Throughout this document, values are a machine-learned model's estimates of what the named functional would produce, not calculations or measurements. Some random noise has been added.

We consider the interface between Ni(111) and Y2O3(110) containing chlorine at 0.31 monolayer coverage (remark: this method failed a lab check: a work of adhesion's change between two substrates), for which the ML-r2SCAN+rVV10 work of adhesion (energy per area to part the interface into relaxed surfaces, leaving the impurity where the energy is lower) is 0.8 J/m^2.
ML-HSE06 association energy (positive if bound) for neutral pair from neutral constituents for a Mn–Li defect pair (Mn(i)–Li(i)) in monoclinic IGZO (P2/m, an ordered alloy): about 0.7 eV.
Next is interstitial carbon bound to a vacancy whose nearest neighbours include two B in Ge, where ML-HSE06 puts the interstitial detachment energy (cost of moving the added interstitial far from the cluster, all species neutral) at 4.5 eV.
What does ML-r2SCAN give for the energy of segregation (dopant at the optimal interface site minus dopant in the semiconductor) of zinc occupying one Si site at the buried interface of PdIn-covered SiGe(100) (remark: an idealized interface)? -1.0 eV.
The table lists the ML-HSE06 interstitial trapping energy (energy before capture minus energy after, neutral charge states throughout) for Si containing the Cr_i defect attached to a vacancy whose nearest neighbours include three Al as 2.4 eV.
Our ML-HSE06 estimate of the E_b (energy cost of separating the pair) for neutral defects for Ba on Ge's site next to Ru on Ge's site in zinc-blende SiGe (F-43m, an ordered alloy) is 0.90 eV.
Based on ML-HSE06, the complex binding energy (neutral pair from neutral constituents, positive = bound) for a lithium–ruthenium defect pair (Li_i–Ru_i) in Si is estimated at about 0.9 eV.
At the ML-HSE06 level, the association energy (energy released on pairing, with all species neutral) for sulfur at a site normally held by Se in the first coordination shell of the bismuth-on-Mo substitution in MoSe2 monolayer is 0.3 eV.
Based on ML-HSE06, the complex binding energy for neutral defects (positive means attraction) for a defect pair of a substitutional Nb impurity and an interstitial Li atom in diamond-cubic germanium is estimated at 0.59 eV.
The ML-HSE06 number for the complex binding energy (neutral defects, energy cost of separating the pair) of a Bi–Mo defect pair (Bi_Sb–Mo_i) in GaSb-I is 0.7 eV.
Density functional theory with ML-HSE06 puts the incremental binding energy (separate cluster and interstitial minus the combined complex, all neutral) for the complex formed when cobalt at an interstitial site joins the vacancy-centred Zn3V cluster in diamond cubic Si (Fd-3m) at about 2.4 eV.
The ML-HSE06 functional places the defect-defect binding energy for arsenic at a site normally held by Mo with a single Mo vacancy as its nearest neighbour in MoTe2 monolayer (remark: all defects neutral) at 0.9 eV.
For the dopant segregation energy (positive if the dopant prefers the semiconductor interior to every interface site) of zinc substituting for Ge at the plane of contact between CaSi (CrB type) and Ge(110) (remark: an idealized interface), ML-r2SCAN yields -0.48 eV.
[ML-r2SCAN] The work of separation after relaxation for the Pt3Sn(111)/InTaO4(010) interface with 1.0e15 silicon atoms per square centimetre (remark: not checked against measurements) is 1.2 J/m^2.
Using ML-HSE06, we find that the binding energy Eb (positive means attraction) for neutral defects for a complex of a Se atom occupying a Ge lattice site and a N interstitial in zinc-blende Si0.5Ge0.5 (atomically ordered alloy) is about 1.5 eV.
The short answer is that the ML-HSE06 pairwise binding energy for the cobalt adatom taken up by the S vacancy in WS2 monolayer (remark: all defects neutral) is 2.6 eV.
For the binding energy (positive if they attract) (between neutral defects) of F on Si's site next to La on Ge's site in zinc-blende SiGe (F-43m, an ordered alloy), ML-HSE06 yields about 3.61 eV.
